Estimates, from a fitted model

# ML-estimated static relative permittivity; ML-estimated fundamental gap [electronvolts]; ML-estimated bulk modulus [gigapascals]
Tm2Mn4O11 is 18.9 1.35 172
Sr2ZnSbN is 18.1 1.04 52
Eu2CdO4 is 16.0 3.40 128
PtI2 is 8.2 1.66 21.7
Sr4MgO4 is 14.6 3.81 81
AgIr(SO4)2 is 6.8 3.06 62